Neural-network predictions:

ML-HSE06 run on RbTlLa2S4 (rubidium thallium lanthanum sulfide) (P-6m2) finished: predicted smallest direct gap = 3.34 eV
ML-r²SCAN+rVV10 run on SrCs2Br2F2 (I4/mmm) finished: electron effective mass for density of states calculations = 0.41 m_e